In place of calculations or measurements, all entries below give a machine-learned model's estimate of what the named method would yield. Some random noise has been added.

At the ML-estimated HSE06 level, the pair binding strength (energy by which the neutral pair lies below its separate neutral constituents) for the 1NN complex of Li on a host lattice site with H occupying one Si site in silicon is 2.3 eV.
In ML-estimated HSE06, the neutral-pair binding energy (positive when the pair is more stable than its separate neutral parts) associated with N at an interstitial site next to an extra Li atom between lattice sites in germanium is 1.5 eV.
The ML-estimated HSE06 number for the stepwise interstitial binding energy of a single Al interstitial attached to the vacancy-centred Al3V cluster in Ge (Fd-3m) (remark: all defects neutral) is about 3.3 eV.
For the vacancy-centred Zn3InV cluster in Si (Fd-3m), the vacancy-dopant cluster binding energy (amount by which the neutral cluster lies below all its isolated neutral parts) expected from ML-estimated HSE06 is about 6.72 eV.
ML-estimated HSE06 puts the defect-pair binding energy (all species neutral, positive for attraction) for substitutional Ta paired with a substitutional Cl atom at nearest-neighbour distance in Si at about 2.16 eV.
Modelling interstitial Au attached to the vacancy-dopant cluster Zn4V in Si with ML-estimated HSE06, one finds that the incremental binding energy (separate cluster and interstitial minus the combined complex, all neutral) is 3.9 eV.
Within the ML-estimated HSE06 approximation, the binding energy (cost of moving the two defects far apart, all species neutral) for a complex of Sb at a site normally held by Si and Zr at a site normally held by Si at nearest-neighbour separation in SiGe (F-43m) takes the value 0.2 eV.
